Mo<sub>24</sub>Fe<sub>3</sub>AlZr<sub>9</sub>Y<sub>3</sub> (Pmm2) was studied in ML-DFT-r2SCAN, where its Debye velocity equals 3.1 km/s.